Calculated results with some random noise added

* zinc-blende BN, interstitial Ga (Gaᵢ) diffusion, q = +1: approximate r²SCAN migration barrier in all three dimensions 5.65 eV
* 4H-SiC, Va(Si)-mediated Sn(Si) diffusion, q = 0, unpaired electrons: 2: approximate r²SCAN (0 0 1) in-plane migration barrier 5.68 eV
* GeO2 [P3121], Cu migration by the interstitial mechanism, α-quartz, charge +1: approximate r²SCAN migration barrier Em in the [0 0 1] direction 0.94 eV
* polar orthorhombic HfO₂, Va(O)-mediated S(O) diffusion, q = +2: approximate r²SCAN migration barrier Em in the [0 0 1] direction 1.4 eV
* ZnSe [F-43m], Si migration by the interstitial mechanism, zinc-blende, charge +2: approximate r²SCAN migration barrier in all three dimensions 1.04 eV
* CdTe [F-43m], Ru migration by the interstitial mechanism, zinc-blende, charge +2, unpaired electrons: 4: approximate r²SCAN (remark: The search reached its limit of time before it had tried every likely hop, so a lower path is likelier than usual) migration barrier in all three dimensions 0.43 eV
* bixbyite Y₂O₃, interstitial Au (Auᵢ) diffusion, q = +1: approximate HSE06 migration barrier in all three dimensions 1.5 eV
* ZnO, interstitial Na (Naᵢ) diffusion, q = +1: approximate r²SCAN (0 0 1) in-plane migration barrier 0.9 eV
* rhombohedral LaAlO₃, Va(O)-mediated F(O) diffusion, q = +1: approximate r²SCAN (remark: At the highest saddle the closed shell isn't the lowest electronic state) migration barrier in all three dimensions 3.37 eV
* wurtzite BeO, interstitial Zr (Zrᵢ) diffusion, q = +4: approximate r²SCAN (remark: In r2SCAN a form with the displaced host atom further from the guest, or the host further rearranged, lies up to 0.1 eV below the lowest compact form) migration barrier in all three dimensions 1.44 eV
* tetragonal SrTiO₃, interstitial N (Nᵢ) diffusion, q = +3: approximate r²SCAN (0 0 1) in-plane migration barrier 0.17 eV
* WS2 [P63/mmc], Ar migration by the interstitial mechanism, bulk 2H, charge 0: approximate HSE06 (remark: r2SCAN's barrier changed by -0.38 eV from the smaller supercell to the larger, so it may not be converged in the cell's size) (0 0 1) in-plane migration barrier 1.6 eV
* YF3 [Pnma], Ta migration by the interstitial mechanism, orthorhombic, charge +2, unpaired electrons: 1: approximate HSE06 migration barrier Em in the [0 1 0] direction 1.3 eV
* garnet Y₃Al₅O₁₂, interstitial Cl (Clᵢ) diffusion, q = -1: approximate HSE06 (remark: In r2SCAN a form with the displaced host atom further from the guest, or the host further rearranged, lies up to 0.7 eV below the lowest compact form) migration barrier Em in the [1 1̄ 1] direction 1.17 eV
* SnO [P4/nmm], Mn migration by the interstitial mechanism, tetragonal, charge +2, unpaired electrons: 5: approximate r²SCAN (0 0 1) in-plane migration barrier 0.59 eV
* fluorite-type CaF₂, interstitial vanadium diffusion, q = +2, unpaired electrons: 3: approximate HSE06 (remark: r2SCAN's barrier changed by -0.35 eV from the smaller supercell to the larger, so it may not be converged in the cell's size) migration barrier in all three dimensions 1.73 eV
* β-Si₃N₄, interstitial Sn (Snᵢ) diffusion, q = +2: approximate r²SCAN migration barrier Em in the [0 0 1] direction 0.35 eV
* AlN, interstitial Hf (Hfᵢ) diffusion, q = +2: approximate r²SCAN (0 0 1) in-plane migration barrier 2.56 eV
* GaN, interstitial Zr (Zrᵢ) diffusion, q = +4: approximate r²SCAN (remark: In r2SCAN a form with the displaced host atom further from the guest, or the host further rearranged, lies up to 0.2 eV below the lowest compact form) (0 0 1) in-plane migration barrier 1.13 eV
* zinc-blende ZnS, interstitial Cr (Crᵢ) diffusion, q = +1, unpaired electrons: 5: approximate r²SCAN migration barrier in all three dimensions 0.66 eV
* hcp Ti, Va(Ti)-mediated Ag(Ti) diffusion: approximate r²SCAN (0 0 1) in-plane migration barrier 0.89 eV
* tetragonal ZrO₂, Va(O)-mediated F(O) diffusion, q = +3: approximate r²SCAN (remark: The guest and the vacancy have formal charges of one sign, so they may repel, and be kept together only by the definition) (0 0 1) in-plane migration barrier 0.55 eV
* corundum Al₂O₃, Va(O)-mediated F(O) diffusion, q = +1: approximate r²SCAN (remark: At the highest saddle the closed shell isn't the lowest electronic state) migration barrier in all three dimensions 4.77 eV
* HfZrO4 [Pc], In migration by the interstitial mechanism, ordered ferroelectric, charge +3: approximate HSE06 (remark: r2SCAN's barrier changed by +0.40 eV from the smaller supercell to the larger, so it may not be converged in the cell's size) migration barrier Em in the [1 0 0] direction 2.3 eV